Estimated by a model fitted to DFT

monoclinic HZO (space group Pc), V_O-Cd_Hf pair, chemically ordered alloy by surrogate HSE06 (remark: shallow levels aren't counted) -> transition level ε(2-/4-) measured from the VBM 5.32 eV
bixbyite indium(III) oxide, Mn_In-Mg_In pair by ML-predicted HSE06 (remark: shallow levels aren't counted) -> transition level ε(0/-) measured from the VBM 1.93 eV
ferroelectric orthorhombic hafnia, Sr_Hf-B_Hf pair by surrogate HSE06 (remark: shallow levels aren't counted) -> transition level ε(-/3-) measured from the VBM 1.92 eV
diamond (carbon), Li_i-N_C pair by estimated HSE06 (remark: shallow levels aren't counted) -> transition level ε(+/0) measured from the VBM 2.31 eV
zinc-blende SiGe (space group F-43m), N_Ge-Ga_Si pair, chemically ordered alloy by ML-HSE06 (remark: shallow levels aren't counted) -> transition level ε(0/-) measured from the VBM 0.89 eV
monoclinic zirconium dioxide, Zr_i-K_i pair by surrogate HSE06 (remark: shallow levels aren't counted) -> transition level ε(5+/4+) measured from the VBM 3.03 eV
β-Ga2O3 (space group C2/m), Mo on Ga's site next to S on O's site by estimated HSE06 (remark: shallow levels aren't counted) -> transition level ε(2+/+) measured from the VBM 1.97 eV
zircon-type hafnium orthosilicate, H_i-Cd_Hf pair by ML-estimated HSE06 (remark: shallow levels aren't counted) -> transition level ε(0/-) measured from the VBM 0.81 eV
BN (space group F-43m), Cl on N's site next to Zr on B's site by ML-predicted HSE06 (remark: shallow levels aren't counted) -> transition level ε(2+/+) measured from the VBM 3.11 eV
4H-silicon carbide, Pt_C-B_C pair by ML-HSE06 (remark: shallow levels aren't counted) -> transition level ε(2+/+) measured from the VBM 0.44 eV
cubic yttria, N_O-C_Y pair by ML-predicted HSE06 (remark: shallow levels aren't counted) -> transition level ε(0/2-) measured from the VBM 4.34 eV
periclase (magnesia), Se_O-O_Mg pair by ML-estimated HSE06 (remark: shallow levels aren't counted) -> transition level ε(2+/+) measured from the VBM 2.13 eV